1. PtHf4Zn (C2/m): ML-r²SCAN Im ε_inter at ħω = 2 eV 22.5
2. Ti18CuIr3C2 (C2/m): ML-r²SCAN Im ε_inter at ħω = 2 eV 22.6
3. Y2Ti2Sn2Rh (I4/mmm): ML-r²SCAN Im ε_inter at ħω = 2 eV 17.7
4. Sr2Ba5Al3 (Ibam): ML-r²SCAN Im ε_inter at ħω = 2 eV 12.1
5. ScZrHgAl (C2): ML-r²SCAN Im ε_inter at ħω = 2 eV 18.4
6. YHf6Ta3Al2Ga3 (P-1): ML-r²SCAN Im ε_inter at ħω = 2 eV 19.7
7. Y2Pt3Pd4 (P-3m1): ML-r²SCAN Im ε_inter at ħω = 2 eV 19.8
8. Mg2Pt (Cmcm): ML-r²SCAN Im ε_inter at ħω = 2 eV 11.4
9. Zr4AuInAs2 (P-6m2): ML-r²SCAN Im ε_inter at ħω = 2 eV 16.0
10. Sc4CuSi5Tc6 (C2/m): ML-r²SCAN Im ε_inter at ħω = 2 eV 21.1
11. Sr2Mg4PtSi3 (P-4m2): ML-r²SCAN Im ε_inter at ħω = 2 eV 12.0
12. Rh2AgSb4 (P-4m2): ML-r²SCAN+rVV10 Im ε_inter at ħω = 2 eV 17.8
13. Ca2PdPt3Sn4 (P-4m2): ML-r²SCAN Im ε_inter at ħω = 2 eV 11.0
14. ZrF (R-3m): ML-r²SCAN+rVV10 Im ε_inter at ħω = 2 eV 9.7
15. TlInGaFe2Ir10Pb3 (Pm): ML-r²SCAN Im ε_inter at ħω = 2 eV 27.8
16. ScTc2B3 (Cmcm): ML-r²SCAN Im ε_inter at ħω = 2 eV 22.8
17. Ba6Fe2Sn8Pd5Pt10 (P-421m): ML-r²SCAN Im ε_inter at ħω = 2 eV 13.7
18. PuIn5Ni3Pt2 (P4/mmm): ML-r²SCAN Im ε_inter at ħω = 2 eV 16.3
19. LiTbGe (P-62m): ML-r²SCAN Im ε_inter at ħω = 2 eV 22.2
20. Y2ZnAl3 (P63/mmc): ML-r²SCAN Im ε_inter at ħω = 2 eV 22.9
21. V2MgRu2 (C2/c): ML-r²SCAN Im ε_inter at ħω = 2 eV 36.9
22. Sc5Ag4Ga (P4/mmm): ML-r²SCAN Im ε_inter at ħω = 2 eV 10.6
23. HfIrW2Se5S5 (P21/m): ML-r²SCAN+rVV10 Im ε_inter at ħω = 2 eV 5.21
24. YZr4Al2Zn5Ir2 (Cm): ML-r²SCAN Im ε_inter at ħω = 2 eV 20.9
25. Ca6Rh2Sn7 (C2/m): ML-r²SCAN Im ε_inter at ħω = 2 eV 16.1
26. Ca9Y7Zn7Ga14Pd15 (C2): ML-r²SCAN Im ε_inter at ħω = 2 eV 13.9
27. Hf6Zn6O (Fd-3m): ML-r²SCAN Im ε_inter at ħω = 2 eV 19.2
28. SrLa2Pd (Cmcm): ML-r²SCAN Im ε_inter at ħω = 2 eV 14.1
29. Sc8Al3In9Pd4 (P4/mmm): ML-r²SCAN Im ε_inter at ħω = 2 eV 21.5
30. MgTiBi2Ir3Pt5 (Pmma): ML-r²SCAN Im ε_inter at ħω = 2 eV 31.0
31. Sr2Zr9ZnCuAu (Amm2): ML-r²SCAN Im ε_inter at ħω = 2 eV 21.1
32. BaAg2Zn (P4/mmm): ML-r²SCAN Im ε_inter at ħω = 2 eV 12.3